A fitted model's guesses for materials that may not exist (not simulated directly):

We ran ML-r²SCAN+rVV10 on WO5As(31-2) [C2/c] and found that its surface energy per unit area is 0.84 J m-2.

When YSGa4(21-30) [P-6m2] is calculated with ML-r2SCAN, the surface energy per unit area is 0.59 J m-2.

We ran ML-r2SCAN on Cu4Ti2Sc(101) [I4/mmm] and found that its surface energy per unit area is 1.97 J m-2.

When the (110) surface of RbFeN2 [Fd-3m] is calculated with ML-r2SCAN, the surface energy per unit area is 0.60 J m-2.

When the (110) surface of Ti4VTe4 [I4/m] is calculated with ML-PBEsol, the surface energy per unit area is 0.42 J m-2.

We ran ML-r²SCAN+rVV10 on Mg3N6Te2(10-11) [R-3] and found that its surface energy per unit area is 1.07 J m-2.

We ran ML-r²SCAN+rVV10 on PdZnNa2O4(110) [Pc] and found that its surface energy per unit area is 0.94 J m-2.

We ran ML-r2SCAN on the (112) surface of Al2AsP [P-4m2] and found that its surface energy per unit area is 0.94 J m-2.

We ran ML-PBEsol on Mn3SiC(010) [Cmcm] and found that its surface energy per unit area is 2.49 J m-2.

When the (001) surface of NaAgSn2 [P212121] is calculated with ML-r2SCAN, the surface energy per unit area is 0.42 J m-2.

When AgKS(100) [Pnma] is calculated with ML-r2SCAN, the surface energy per unit area is 0.24 J m-2.

When Mg3Ba2H10(131) [C2/m] is calculated with ML-r2SCAN, the surface energy per unit area is 0.52 J m-2.

When the (131) surface of KNa2As [Cmmm] is calculated with ML-r²SCAN+rVV10, the surface energy per unit area is 0.38 J m-2.

We ran ML-r2SCAN on Sn4Y3(010) [Cmcm] and found that its surface energy per unit area is 0.84 J m-2.

When Rh2CaS4(201) [Pnma] is calculated with ML-r²SCAN+rVV10, the surface energy per unit area is 1.19 J m-2.

When CdSHCl(11-20) [P63mc] is calculated with ML-r²SCAN+rVV10, the surface energy per unit area is 0.35 J m-2.